Ca$_2$Ir$_3$VRu$_4$ [Pm$\bar{3}$m, No. 221]; ML-DFT-r2SCAN; plasma energy 5.1 eV
amorphous Hf57Mo27Zn16 oxide; ML-r2SCAN+rVV10 (remark: a learned potential made the glass); formation energy relative to the pure elements -3.0 eV per atom
Pm-3m NdHg(110) on Fm-3m LiBr(100); ML-r2SCAN+rVV10 with HSE06 band edges (remark: this method failed a lab check; 4f levels left out); n-type barrier height 2.0 eV
Zr$_4$YSiSb$_2$ [I4/mcm, No. 140], (1 1 0) surface; ML-r2SCAN+rVV10; work function Φ 3.9 eV
Sc$_2$Ta$_4$SnTeS$_{10}$ [P$\bar{3}$m1, No. 164], (01$\bar{1}$2) surface; ML-r2SCAN+rVV10; work function Φ 4.6 eV
Sc2MnCo3 [P63/mmc]; ML-DFT-r2SCAN; predicted band-gap energy 0.0 eV
SrReO2N [Pmma]; ML-DFT-r2SCAN; plasma energy 4.2 eV
Tl$_2$MgO$_4$ [Fd$\bar{3}$m, No. 227]; ML-DFT-HSE06; optical dielectric constant 4.5
MnReO$_4$ [P2/c, No. 13], (0 1 0) surface, from the bulk band edges; ML-DFT-HSE06; ionization potential 5.8 eV
β-In$_{0.5}$Lu$_{0.5}$GaO$_3$/β-Ga$_{1.25}$Al$_{0.75}$O$_3$ interface, strained to β-Al$_{0.25}$Ga$_{1.75}$O$_3$ (001); an ML model of a dielectric-dependent hybrid with spin–orbit coupling (remark: this method failed a lab check); valence band lineup (β-Lu$_{0.5}$In$_{0.5}$GaO$_3$ measured from β-Al$_{0.75}$Ga$_{1.25}$O$_3$) 0.5 eV
Mg$_3$Pd$_4$Si [I4/mmm, No. 139]; ML-DFT-r2SCAN; shear modulus 34 GPa
Ca$_2$Hf$_2$AlC$_{13}$ [P$\bar{4}$2m, No. 111]; ML-DFT-HSE06; predicted band-gap energy 0.0 eV